Estimates from a network trained on simulations (not simulated directly).

Calculations on CrB11S12O54 in P1 with ML-DFT (r2SCAN) yield an electronic permittivity by r2SCAN of 2.6. Calculations on the manganese bismuth oxide Mn2BiO6 in P42/mnm with ML-DFT (r2SCAN) (remark: without LO-TO splitting) yield a highest zone-center phonon of 673 cm-1. With ML-HSE06 on a learned potential's paths, we obtain for F migration by the interstitial mechanism in Sr3La(CN2)2F5 in Cm (charge: -1, path: the easiest) a migration barrier of 0.3 eV. With ML-r2SCAN with HSE06 band edges, we obtain for Mo2S3 on SiGe(110) (remark: this method failed a lab check) an electron barrier of 0.6 eV. With ML-DFT (r2SCAN), we obtain for the tantalum silver rhodium selenide Ta3Ag4RhSe13 in P-6m2 an estimated band gap of 0.0 eV. Calculations on the sodium tantalum nitride NaTaN2 in P41212 with ML-DFT (r2SCAN) yield a bulk modulus of 66 GPa. With an ML model of a dielectric-dependent hybrid with spin–orbit coupling, we obtain for the K0.5Na0.5Ta0.5Nb0.5O3/La0.5Y0.5ScO3 heterojunction, coherently strained to (001)-oriented LaAl0.75Sc0.25O3 (remark: this method failed a lab check) an electron barrier from the first layer into the second of 3.0 eV. With ML-hybrid DFT (HSE06), we obtain for the strontium bismuth oxide Sr2Bi2O5 in Cmcm a static dielectric constant of 16. Calculations on the Bi3Pt/Al2O3 interface with ML-DFT (r2SCAN) (remark: a learned potential made the glass) yield a unrelaxed work of separation of 0.2 J/m². With ML-hybrid DFT (HSE06), we obtain for the (001) face of calcium indium arsenide Ca3InAs3 in Pnma (from the bulk band edges) an ionization potential of 2.9 eV. With ML-HSE06 with spin–orbit coupling, we obtain for the SiGe (75% Ge)/GeSn (3.125% Sn) heterojunction, coherently strained to (110)-oriented Ge (remark: this method failed a lab check) an electron barrier from the first layer into the second of 0.0 eV. With ML-r2SCAN+rVV10, quasi-harmonic to first order, we obtain for Mg2PSe in Cmmm a mean linear thermal expansion at 300 K by r2SCAN of 13 10⁻⁶/K.